Compound & Space group & Case & Theory & Result \\
\hline
Ba2Ni12Si7 & P-6 & (10-10) surface & ML-RPBE & adsorption energy of H by RPBE -0.5 eV \\
Mo$_{6}$Te$_{8}$Ti (100) & P1 & - & an ML model of the study of adsorption in HSE06 (starting from r2SCAN's structures) & adsorption energy of H by HSE06 0.1 eV \\
HoB2C2 & P4/mbm & (201) surface & an ML model of the study of adsorption in HSE06+D4 (starting from r2SCAN's structures) & adsorption energy of N by HSE06+D4 -1.1 eV \\
Ca2Mg(CO3)3 & P31c & (10-11) surface & ML-r²SCAN & adsorption energy of O by r2SCAN 2.6 eV \\
Ni2CuAl3 & R-3m & (01-18) surface & ML-r²SCAN & adsorption energy of H by r2SCAN -0.5 eV \\
spinel LiS$_{4}$Ti$_{2}$ (111) & - & - & ML-RPBE & adsorption energy of C by RPBE 3.8 eV \\
RuTi$_{3}$ (001) & P4/mmm & - & ML-RPBE & adsorption energy of S by RPBE -3.6 eV \\
Mo$_{8}$NaSb (100) & P4/nmm & - & ML-RPBE & adsorption energy of O by RPBE -1.6 eV \\
ReAu5In3Sb9 & P-3 & (10-11) surface & an ML model of the study of adsorption in HSE06+D4 (starting from r2SCAN's structures) & adsorption energy of HCOO by HSE06+D4 -1.4 eV \\
Br$_{4}$Re (001) & C2/m & - & an ML model of the study of adsorption in HSE06+D4 (starting from r2SCAN's structures) & adsorption energy of H by HSE06+D4 0.5 eV \\
B$_{2}$Co$_{7}$Sc$_{3}$ (10-14) & P6$_{3}$/mmc & - & an ML model of the study of adsorption in HSE06+D4 (starting from r2SCAN's structures) & adsorption energy of S by HSE06+D4 -3.4 eV \\
CLa$_{2}$Se (10-10) & P6$_{3}$/mmc & - & an ML model of the study of adsorption in HSE06+D4 (starting from r2SCAN's structures) & adsorption energy of O by HSE06+D4 -1.4 eV \\
Y3Al4Si6 & P-3m1 & (10-13) surface & ML-RPBE & adsorption energy of H by RPBE -0.4 eV \\
Al$_{2}$As$_{2}$Sr (10-11) & P6$_{3}$/mmc & - & an ML model of the study of adsorption in HSE06 (starting from r2SCAN's structures) & adsorption energy of H by HSE06 -0.5 eV \\
Ag2HfTeO6 & R-3 & (11-23) surface & an ML model of the study of adsorption in HSE06 (starting from r2SCAN+rVV10's structures) & adsorption energy of CO by HSE06 -0.9 eV \\
Co$_{2}$CuNi$_{10}$ (0001) & P-3m1 & - & ML-RPBE & adsorption energy of H by RPBE -0.4 eV \\
Au$_{12}$N$_{21}$Si$_{2}$Ti$_{28}$ (100) & P-1 & - & ML-RPBE & adsorption energy of CH3 by RPBE 0.5 eV \\
Ni5Ir9Rh10 & P4/mmm & (001) surface & ML-r²SCAN & adsorption energy of F by r2SCAN -0.4 eV \\
C$_{2}$Nb$_{4}$SnZn (11-21) & P-6m2 & - & ML-RPBE & adsorption energy of C by RPBE 1.5 eV \\
B$_{4}$MoTi$_{3}$ (100) & Amm2 & - & an ML model of the study of adsorption in HSE06+D4 (starting from r2SCAN+rVV10's structures) & adsorption energy of H by HSE06+D4 -1.4 eV \\
Co$_{2}$FTi (110) & Fm-3m & - & ML-BEEF-vdW, on RPBE's structures & adsorption energy of H by BEEF-vdW -0.5 eV \\
O$_{2}$Zr$_{3}$ (01-11) & P3$_{1}$21 & - & ML-r²SCAN & adsorption energy of N by r2SCAN -3.3 eV \\
As$_{3}$CdCsIn$_{2}$ (100) & P4$_{2}$/mmc & - & an ML model of the study of adsorption in HSE06+D4 (starting from r2SCAN's structures) & adsorption energy of O by HSE06+D4 1.0 eV \\
HgNiSe$_{2}$ (01-1) & P1 & - & ML-RPBE & adsorption energy of H by RPBE 0.3 eV \\